Machine-learning estimates, not calculations

formula, symmetry, system, theory, remark, result
α-Al2O3, -, Fe on the Al sublattice with an extra H atom between lattice sites as its nearest neighbour, estimated HSE06, -, fixed-charge binding energy (q = -2) 0.37 eV
wurtzite GaN, P63mc, Mn_Ga substitution next to phosphorus substituting for gallium, ML-estimated HSE06, shallow levels aren't counted, transition level above valence band (+2/+1) 0.74 eV
α-quartz SiO2, P3221, interstitial K beside a K atom occupying a Si site, ML-predicted HSE06, -, binding energy at E_F = mid-gap 3.07 eV
cubic BN, -, Br interstitial with charge -1, surrogate HSE06, -, migration energy 2.81 eV